According to ML-r2SCAN, Ba2Nb3Sb4 (Pnma) has a cohesive energy of 4.40 eV/atom.